* In3Ga9Ni20 (Pmn21): ML-r2SCAN mean interband ε2 from 800 to 2500 nm 49.3
* SrMnAsF (P4/nmm): ML-r2SCAN and HSE06 highest polar longitudinal frequency 356 cm-1
* LiZnHCN (P2, #3): ML-r2SCAN total infrared intensity 2433 km/mol
* Ba2 Ga12 Rh7 (P-3, #147): ML-r2SCAN reflectance (550 nm) 55.5 %
* Ag7 As1 Se6 (P213, #198): ML-r2SCAN shifted to the HSE06 gap direct absorption at 589 nm 15.2 per μm
* Zn2 Zr1 (Cmcm, #63): ML-r2SCAN permittivity at 633 nm (ε1) -1.0
* Sc5Sb3Se (P63/mcm), neutral Sc vacancy, Sc-rich: ML-r2SCAN change of net moment 0.01 μB
* Cu1 F1 Zr2 (Amm2, #38): ML-r2SCAN interband ε2 (2 eV) 18.5